Crystal	Symmetry	Functional	Remark	Predicted onset above band gap [eV]
Nd2Cu3Po6Pd2Br5	P1, No. 1	ML-r²SCAN+rVV10 shifted to the HSE06 gap	4f levels left out	0.306
Rb2LiAlAs2	Ibam	ML-r²SCAN+rVV10 shifted to the HSE06 gap	-	0.282
LaCr(AsO4)2	P-3m1, No. 164	ML-r²SCAN+U+rVV10 shifted to the HSE06 gap	-	0.262
C3H5N2Mg4LuZn	P2_1/c, No. 14	ML-r²SCAN+rVV10 shifted to the HSE06 gap	-	0.313
RaMgPH	P3m1, No. 156	ML-r²SCAN shifted to the HSE06 gap	-	0.424
C2InIrO4	P-3m1, No. 164	ML-r²SCAN shifted to the HSE06 gap	-	0.413
LaMgAuTe3	P21/m	ML-r²SCAN shifted to the HSE06 gap+SOC	-	0.291
C4H8I3WO2	P-1, No. 2	ML-r²SCAN+rVV10 shifted to the HSE06 gap	-	0.102
Tl3CeF6	Fm-3m, No. 225	ML-r²SCAN+U shifted to the HSE06 gap	-	1.270
Sr5Ta4O15	P-3c1	ML-r²SCAN shifted to the HSE06 gap	-	0.288
TmInN2	R-3m, No. 166	ML-r²SCAN+rVV10 shifted to the HSE06 gap	4f levels left out	0.146
CdGaSbO5	C2/c, No. 15	ML-r²SCAN shifted to the HSE06 gap	-	0.558
Rb2PoCl6	Fm-3m, No. 225	ML-r²SCAN shifted to the HSE06 gap+SOC	-	0.222
CsTlCaCl6	P312, No. 149	ML-r²SCAN+rVV10 shifted to the HSE06 gap	-	0.074
Al11O15N	P1	ML-r²SCAN shifted to the HSE06 gap	-	0.343
MgLaAgFeGa6	Pc, No. 7	ML-r²SCAN+U shifted to the HSE06 gap	-	0.270
K3PaGe2O8	P-3m1, No. 164	ML-r²SCAN shifted to the HSE06 gap	-	0.318
K2Cu2Al12O21	C2/c, No. 15	ML-r²SCAN+U shifted to the HSE06 gap	-	0.090
Rb2GaO3	Cmce	ML-r²SCAN+U shifted to the HSE06 gap	-	0.100
Cs2KCoCl6	Immm, No. 71	ML-r²SCAN+U+rVV10 shifted to the HSE06 gap	-	0.112
Rb2HgI2F2	I4/mmm	ML-r²SCAN shifted to the HSE06 gap+SOC	-	0.527
DyAgO2	P-42_1m, No. 113	ML-r²SCAN+rVV10 shifted to the HSE06 gap	4f levels left out	0.733
Mn2CdIn3Cl2F11	C2/m	ML-r²SCAN+U shifted to the HSE06 gap	-	0.470
C18H18CuN8O16	P-1, No. 2	ML-r²SCAN+rVV10 shifted to the HSE06 gap	-	0.418